Source of all values: a machine-learned model estimating the named method's output, not calculations or measurements. Some random noise has been added.

Note that the ML-r2SCAN+rVV10 relaxed work of adhesion for rutile-type TiO2(110) covered first with 6.5 atoms of F per square nanometre and then with Zn(0001) (remark: this method failed a lab check: a work of adhesion's change between two substrates) is 1.3 J/m².
For the Pt(001)/NaTaO3(120) (orthorhombic perovskite structure) boundary decorated with 0.95 ML of C (remark: not checked against measurements), we find the ML-r2SCAN relaxed work of separation (cost per unit area of detaching the film, with the impurity on the more favourable face) to be 0.2 J/m².
What does ML-r2SCAN+rVV10 give for the work of separation (relaxed separated slabs minus the joined interface, per unit area, with the impurity on its preferred side) of a film of Cu(111) on zircon-type HfSiO4(100) with C at a dose of 5.1e14 cm^-2 at the interface (remark: this method failed a lab check: a work of adhesion's change between two substrates)? 0.4 J/m².
For reference, the ML-r2SCAN relaxed work of separation (impurity left on the energetically preferred surface) for the interface between Cr(110) and CrB-type NbB(111) containing 6.5e14 atoms/cm² of F (remark: not checked against measurements) is about 1.7 J/m2.
In the ML-r2SCAN description of an overlayer of Bi(0001) on ZnO(10-10) (wurtzite structure) with an amount of P equivalent to 2.43 ML at the buried interface (remark: not checked against measurements), the relaxed separation work (lower of the values for leaving the impurity on the film or on the substrate) is 0.4 J/m2.
System: TiN(001) deposited over S impurities at 7.8e14 cm⁻² on TaN-ended Ta2N(-12-11) (ε-Fe2N structure) (remark: this method has passed no lab check, and failed one on pairs that react); functional: ML-r2SCAN+rVV10; work of separation (relaxed separated slabs minus the joined interface, per unit area, with the impurity on its preferred side): 0.24 J/m2.
System: Ba(110) deposited over S at a coverage of 1.33 ML on Ni2Si(100) (Co2Si structure) (remark: not checked against measurements); functional: ML-r2SCAN; relaxed work of adhesion: about 0.3 J/m².
Using ML-r2SCAN+rVV10, we find that the work of separation (relaxed separated slabs minus the joined interface, per unit area, with the impurity on its preferred side) for the interface between Pb(111) and Ti-ended Ti5Si3(10-11) (Mn5Si3 structure) containing 1 ML of B (remark: this method has passed no lab check, and failed one on pairs that react) is about 1.1 J/m².
The entry for a layer of Ir(001) on a substrate of B-type pentoxide-type Ta2O5(110) with 4.1 atoms of B per square nanometre sandwiched between them (remark: this method failed a lab check: a work of adhesion's change between two substrates) records the ML-r2SCAN+rVV10 work of separation as 1.6 J/m².
Applied to the Pb(001)/NiSi(011) (MnP structure) interface with Cl at 10.6 atoms per nm² (remark: not checked against measurements), ML-r2SCAN gives the relaxed work of separation as 0.6 J/m².
Within ML-r2SCAN, the relaxed work of separation (cost per unit area of detaching the film, with the impurity on the more favourable face) for Rh(111) deposited over 5.0e14 atoms/cm² of S on rutile-type IrO2(110) (remark: not checked against measurements) comes to 0.94 J/m².
Modelling Cr(110)/B-type pentoxide-type Ta2O5(111) with B at 3/4 monolayer coverage between film and substrate (remark: this method failed a lab check: a work of adhesion's change between two substrates) with ML-r2SCAN+rVV10, one finds that the relaxed separation work is 1.46 J/m².
The ML-r2SCAN+rVV10 functional places the relaxed work of separation (impurity left on the energetically preferred surface) for GaN(10-10) (wurtzite structure) coated with Nb(110), with 0.17 ML of Cl at the boundary (remark: this method failed its lab check) at about 1.44 J/m2.
In this work, the film-substrate work of separation (including relaxation, with the impurity remaining on the surface where it is more stable) for an overlayer of RuAl(110) on NaCl(110) (rock salt structure) with B at a coverage of 0.17 ML at the buried interface (remark: not checked against measurements) at the ML-r2SCAN level is 0.5 J/m².
With the ML-r2SCAN+rVV10 functional, the work of adhesion (energy per area to part the interface into relaxed surfaces, leaving the impurity where the energy is lower) for the Nb(110)/TiO2-ended cubic perovskite-type BaTiO3(001) junction incorporating B at a coverage of 0.42 ML (remark: this method failed a lab check: a work of adhesion's change between two substrates) works out to 2.88 J/m².
The ML-r2SCAN+rVV10 work of separation after relaxation for the Ce(111)/Sr-ended orthorhombic perovskite-type SrHfO3(101) boundary decorated with F at a dose of 1.1e15 cm^-2 (remark: this method failed a lab check: a work of adhesion's change between two substrates) is about 1.3 J/m2.
